interface of GaAs with GaP, (001) orientation, at the in-plane lattice constant of Al0.5625Ga0.4375P
functional: ML-HSE06 + spin-orbit coupling
remark: this method failed a lab check
band offset VBM(first layer) − VBM(second layer): 0.70 eV